# Surrogate-model predictions for materials that may not exist

compound, symmetry, theory, resistivity times mean free path along worst axis [×10⁻¹⁶ Ω m²]
CaMn₃Cr₉, #12, ML-r²SCAN, 81
Rh₄AgZnGa₂, #123, ML-r²SCAN, 11.5
La₈C₃OS₄, #166, ML-r²SCAN, 31.2
YScRuIn, #99, ML-r²SCAN, 19.1
Y4ScPd5, P4/mmm, ML-r²SCAN, 12.0
VPd, #187, ML-r²SCAN, 13.4
Tm3Zn3FeNi4Ir, P4mm, ML-r²SCAN, 26.4
Sc3TiNb4Si2Ge2, R-3m, ML-r²SCAN, 29.6
InGaNi₂Sb₃Rh₈, #123, ML-r²SCAN, 36.6
CoRhIn₂, #123, ML-r²SCAN, 26.1
Pt7AuTe2, I4/mmm, ML-r²SCAN, 16.9
PtAu2Sr2Ge2, P-1, ML-r²SCAN, 68
Pd₈AuAl, #115, ML-r²SCAN, 10.2
Ti₃N₂F₂, #109, ML-r²SCAN, 108
TiSnAsPd₈, #123, ML-r²SCAN, 30.8
In₈GaPb₂, #12, ML-r²SCAN, 14.7
ScMn₆NbGeB₂, #123, ML-r²SCAN, 35.9
LaRuAl, #12, ML-r²SCAN, 29.1
Nb2Co3Zn, P63/mmc, ML-r²SCAN, 16.5
Pd4Nb4Ag, P-1, ML-r²SCAN, 17.6
Al₃Nb₂Rh, #65, ML-r²SCAN, 18.6
Y₆Ti₂FeAs₉Pd₁₂, #25, ML-r²SCAN, 136
Cs₄Ge₄Sb₃AsPd₈, #35, ML-r²SCAN, 157
HfMn₂C₃, #164, ML-r²SCAN, 35.1
TiAgGa, #194, ML-r²SCAN, 27.4
MgAl₅Ga, #123, ML-r²SCAN, 9.2
Y₂IrZr₂, #127, ML-r²SCAN, 26.0
Ti₆Mn₁₃Ge₃N₁₃, #47, ML-r²SCAN, 72
Ta₆Mo₅Pt, #71, ML-r²SCAN, 15.3
Mn₂Ga₃Fe₅Co₅, #38, ML-r²SCAN, 15.0
Ca₆IrBi₂, #14, ML-r²SCAN, 128
La₈PtAg₂, #12, ML-r²SCAN, 33.1